- orthorhombic CuPd2Ti4 (space group Cmcm, orthorhombic), neutral palladium-site vacancy, palladium-rich environment: ML-r²SCAN E_form 2.61 eV
- orthorhombic Ga3MgP5Sn (space group C2221, orthorhombic): ML-r²SCAN ε_∞ 9.1
- ZnTiO3 (space group R-3): ML-r²SCAN clamped-ion permittivity ε_∞ computed with the r2SCAN functional 5.28
- cubic Ag3KS2 (space group Fd-3m, cubic): ML-r²SCAN hole effective mass m_p* 1.42 m₀
- monoclinic As3Mg2Ta (space group Cc, monoclinic): ML-r²SCAN, quasi-harmonic to first order average linear CTE at room temperature (r2SCAN) 7.9 ppm/°C
- zirconium silicon sulfide/single-layer WSSe (S side down): ML-r²SCAN+rVV10 unrelaxed work of separation W_sep 0.30 J m-2
- orthorhombic Co2Rb2RhS4 (space group Fmmm, orthorhombic): ML-rev-vdW-DF2 estimated bandgap 0.00 eV
- amorphous Ga64B20Si16: ML-r²SCAN (remark: a learned potential made the glass; the modulus is about 15% above a fully relaxed glass's) Young's modulus 91 GPa
- cubic BFe3Nb3 (space group Fd-3m, cubic), (3 3 1) slab: ML-r²SCAN r2SCAN-calculated adsorption energy E_ads for CO -2.99 eV
- ZnSn(BO3)2 (space group R-3): ML-r²SCANh ε_∞ 3.33
- AgCuF3 (space group Pbam), at 300 K: ML-r²SCAN+U isotopically pure lattice thermal conductivity 1.15 W m-1 K-1
- orthorhombic CdNa3Np2Se6 (space group Pmc21, orthorhombic): ML-r²SCAN+rVV10 hole effective mass m_p* 2.75 m₀
- tetragonal AgSn2Zr (space group P4/nmm, tetragonal), neutral tin-site vacancy, tin-rich environment: ML-r²SCAN E_form 1.33 eV
- monoclinic Te8Ti5 (space group C2/m, monoclinic), (0 0 1) slab: ML-r²SCAN+rVV10 γ_surf 0.49 J m-2
- amorphous Si95Mg5 oxynitride with 36% N: an ML model of a learned potential mass density 2.61 g cm⁻³
- titanium monoxide (201) [C2/m]/titanium trisulfide (001) [P21/m] stack: ML-r²SCAN+rVV10 (remark: this method failed a lab check) interfacial work of separation 2.64 J m-2
- calcium hydride (100) [Pnma]/palladium disulfide (001) [Pbca] stack: ML-r²SCAN+rVV10 (remark: this method failed a lab check) interfacial work of separation 0.51 J m-2
- monoclinic O7Pd2Sc2 (space group C2/m, monoclinic), (1 1 1) slab, from the bulk band edges: ML-r²SCAN ionization potential (IP) 6.39 eV
- monoclinic EuF4N2 (space group C2/m, monoclinic): ML-HSE estimated bandgap 0.40 eV
- NaU2GeO8 (space group P-1): ML-r²SCAN electron band mass 12.8 m₀
- triclinic magnesium metasilicate (MgSiO3) (space group P-1, triclinic), neutral oxygen-site vacancy, oxygen-rich environment: ML-r²SCAN E_form 5.92 eV
- hexagonal Hf6Pb2Zn (space group P-62m, hexagonal): ML-r²SCAN estimated bandgap 0.00 eV
- tetragonal CuZn2 (space group I4/mcm, tetragonal): ML-r²SCAN plasma frequency 8.26 eV
- Cs9NbGa6GeS6 (space group Cmmm): ML-r²SCAN (remark: without LO-TO splitting) highest optical phonon frequency at Γ 396 1/cm
- La3InS6 (space group Cmc21), (110) surface: ML-r²SCAN+rVV10 ionization potential (IP) 5.42 eV
- In2GeSe5 (space group P42/m): ML-HSE estimated bandgap 2.01 eV
- P21/c La2SiO5(010) on Fm-3m CsH(100), fit 2: ML-r²SCAN+rVV10 (remark: this method failed a lab check) interfacial work of separation 0.56 J m-2
- molybdenum(110)/single-layer tin monoxide: ML-r²SCAN+rVV10 with HSE06 band edges (remark: this method failed a lab check) n-type barrier height 1.77 eV
- monoclinic CoCr2Cu2F12Fe (space group P2/m, monoclinic): ML-r²SCAN+U estimated bandgap 0.19 eV
- Mg20Sb13 (space group P-3): ML-DD-r²SCANH with spin-orbit coupling estimated bandgap 0.50 eV
- RhIrPd2 (space group R3m), (11-20) surface: ML-r²SCAN γ_surf 2.11 J m-2
- KAu(N3)4 (space group C2/c), N migration by the vacancy mechanism, charge: -3, path: the easiest: ML-r²SCAN on a learned potential's paths diffusion energy barrier 0.64 eV